Values estimated by a neural network

With ML-r²SCAN, we obtain for the La3Th3PaO13(10-10) surface (R-3) an E_surf of 1.13 J/m².
Calculations on the (11-20) surface of Cu2SiO4 (R-3) with ML-r²SCAN yield an E_surf of 0.95 J/m².
Calculations on the (021) surface of Y11Zr28FeCu7Sn (Cmmm) with ML-r²SCAN yield an E_surf of 1.53 J/m².
Calculations on the PbCu16Cd7Te8Se24S8(001) surface (Cm) with ML-r²SCAN yield an E_surf of 0.25 J/m².
With ML-r²SCAN, we obtain for the (10-10) surface of SrIr2 (P63/mmc) an E_surf of 1.34 J/m².
With ML-r²SCAN, we obtain for the MgZrTi3S8(21-31) surface (R-3m) an E_surf of 0.49 J/m².
With ML-r²SCAN, we obtain for the FeCo4In2AuB4(11-1) surface (Pm) an E_surf of 1.43 J/m².
With ML-r²SCAN, we obtain for the Pb2Ru12Nb6N21(0001) surface (P-3) an E_surf of 0.68 J/m².
With ML-r²SCAN, we obtain for the La8Co28CuNi7Pt4(101) surface (P4/mmm) an E_surf of 1.60 J/m².
Calculations on the Zr3AlO(021) surface (Cmcm) with ML-r2SCAN+rVV10 yield an E_surf of 2.05 J/m².
Calculations on the K2BeCl4(001) surface (P21/m) with ML-r2SCAN+rVV10 yield an E_surf of 0.20 J/m².
With ML-r2SCAN+rVV10, we obtain for the MoMnPt6(112) surface (P4/mmm) an E_surf of 2.19 J/m².
Calculations on the Th2Zn7SbAu8(01-11) surface (P-3m1) with ML-r²SCAN yield an E_surf of 0.96 J/m².
With ML-r²SCAN, we obtain for the La5CuPb3(10-10) surface (P63/mcm) an E_surf of 0.78 J/m².
With ML-r2SCAN+rVV10, we obtain for the Li2Ga2Se3S(310) surface (C2) an E_surf of 0.63 J/m².
Calculations on the Li5NpAl3N31(110) surface (Pbam) with ML-r²SCAN yield an E_surf of 0.22 J/m².